Surrogate-model predictions

At the ML-predicted r2SCAN+rVV10 level, Re(0001)/SrO(110) (rock salt structure) (remark: this method failed a lab check: a work of adhesion's change between two substrates) shows an interfacial work of separation of 1.42 J/m2.
According to ML-predicted r2SCAN+rVV10, V3Ge(100)/BaSnF6(10-10) (remark: this method failed a lab check: work of separation) has an interfacial work of separation of 1.07 J/m2.
At the ML-predicted r2SCAN+rVV10 level, YSi(010)/PdHg(110) shows an interfacial work of separation of 2.16 J/m2.
At the ML-predicted r2SCAN+rVV10 level, MgCu2(111)/HfSi2(021) shows an interfacial work of separation of 2.93 J/m2.
According to ML-predicted r2SCAN+rVV10, LaPt2(110)/PaIr3(110) has an interfacial work of separation of 4.2 J/m2.
According to ML-predicted r2SCAN+rVV10, BeO2H2(001)/Na4OI2(001) has an interfacial work of separation of 0.47 J/m2.
According to ML-predicted r2SCAN+rVV10, TaSi2(0001)/Sb2Te2Se(0001) (remark: this method failed a lab check: work of separation) has an interfacial work of separation of 0.89 J/m2.
According to ML-predicted r2SCAN+rVV10, cubic TaN(100)/TiB2(0001) has an interfacial work of separation of 4.47 J/m2.
At the ML-predicted r2SCAN+rVV10 level, NiAl(110)/Al2SiO5(101) (andalusite structure) (remark: this method failed a lab check: a work of adhesion's change between two substrates) shows an interfacial work of separation of 0.86 J/m2.
According to ML-predicted r2SCAN+rVV10, InAs(110)/BiInO3(010) has an interfacial work of separation of 1.17 J/m2.
According to ML-predicted r2SCAN+rVV10, Pm-3m SrMg(100) on Im-3m W(110) has an interfacial work of separation of 2.52 J/m2.
According to ML-predicted r2SCAN+rVV10, Cu2SnTe3(010)/NbRuSb(110) (remark: this method failed a lab check: work of separation) has an interfacial work of separation of 2.13 J/m2.
According to ML-predicted r2SCAN+rVV10, Cr2AlC(10-10)/ThRh3(100) has an interfacial work of separation of 3.21 J/m2.
According to ML-predicted r2SCAN+rVV10, PdGe(011)/Sr2Nb5O9(001) has an interfacial work of separation of 1.27 J/m2.
At the ML-predicted r2SCAN+rVV10 level, FeB(110)/ScSb(100) shows an interfacial work of separation of 1.96 J/m2.
According to ML-predicted r2SCAN+rVV10, Ni2B(101)/CaMoO4(101) (remark: this method failed a lab check: work of separation) has an interfacial work of separation of 1.05 J/m2.